Estimated by a model fitted to DFT

P63/mmc Zr(10-11) on I4/mmm In(101) was studied in estimated r2SCAN+rVV10, where its work of separation per unit area equals 2.8 J m-2.
rutile RuO2 (110)/chalcopyrite CuAlTe2 (001) was studied in estimated r2SCAN+rVV10 (remark: this method failed a lab check: work of separation), where its work of separation per unit area equals 2 J m-2.
1T-PtTe2 (0001)/tetragonal MnPd (101) was studied in estimated r2SCAN+rVV10, where its work of separation per unit area equals 1.5 J m-2.
Within estimated r2SCAN+rVV10, hexagonal Sr (10-11)/bcc Mo (111) is found to have a work of separation per unit area of 2.3 J m-2.
Within estimated r2SCAN+rVV10, cubic BaZrO3 (110)/orthorhombic SrN6 (011) is found to have a work of separation per unit area of 1.4 J m-2.
Within estimated r2SCAN+rVV10, the interface between Be (0001) and Si-terminated Ti3SiC2 (0001) (remark: this method has passed no lab check, and failed one on pairs that react) is found to have an interface separation energy of 2.6 J m-2.
Within estimated r2SCAN+rVV10, Ce(001) on Ni2Si(100) (Co2Si structure) (remark: this method has passed no lab check, and failed one on pairs that react) is found to have an interface separation energy of 3.4 J m-2.
orthorhombic ScSi (111)/tetragonal CuGaSe2 (103) was studied in estimated r2SCAN+rVV10 (remark: this method failed a lab check: work of separation), where its work of separation per unit area equals 1.6 J m-2.